junction between aluminum phosphide and AlAsP (P fraction 0.125), pseudomorphic on In0.25Al0.75P(001) | ML-HSE06 with spin–orbit coupling (remark: this method failed a lab check) | electron barrier from the first layer into the second 0.3 eV
ScNb3O6 in R32, Sc on Nb's site | ML-r²SCAN with HSE06 band edges (remark: further charges may be stable) | transition level above valence band (+1/0) 0.2 eV
Ce3Dy2O7 in I4/mmm | ML-r²SCAN | plasma frequency 1.5 eV
AlInP2(001) [zincblende (100)] with a NbBO4(110) overlayer | ML-r²SCAN+rVV10 (remark: this method failed a lab check) | work of separation 0.5 J/m²
a-Ti0.54Zr0.31La0.15O1.925 | ML-r²SCAN (remark: a learned potential made the glass) | static dielectric constant 27
amorphous W58Ge31Ca11 oxide | ML-r²SCAN with HSE06's shift (remark: a learned potential made the glass; this method failed a lab check) | predicted Tauc gap 4.3 eV
Nb3C3Sb in P2_1/m | ML-PBEsol | formation energy -0.4 eV per atom
HfW2O8 in C2/c | ML-GW (G0W0 from r²SCAN) | predicted band gap 5.5 eV
BeAlO2 in R-3m, (0001) surface, from the bulk band edges | ML-HSE06 | ionization potential 5.3 eV
NaAlSi in P4/nmm, paired Al-on-Si and Si-on-Al antisites, charge: 0 | ML-r²SCAN+rVV10 | energy to exchange two nearby atoms 1.6 eV
amorphous SiO2/HfO2 with an oxide layer of 50% Ac and 50% Y | ML-r²SCAN (remark: a learned potential made the glass; this method failed a lab check; the HfO2 is largely crystalline) | threshold shift -0.52 V
FeCo2Si3 in Pmma, (0 1 0) facet | ML-RPBE | adsorption energy of COOH by RPBE -0.7 eV
BaMnN3 in Cmcm | ML-r²SCAN | predicted band gap 0.0 eV
La3YbZr2Si3 in P-3 | ML-r²SCAN | plasma frequency 1.6 eV
a-Ga0.06Se0.94 | ML-r²SCAN (remark: a learned potential made the glass) | static dielectric constant 9
Na8H24Cl4N2Pb in Cmc2_1, (1 0 0) facet, from the bulk band edges | ML-r²SCAN+rVV10 | ionization potential 5.1 eV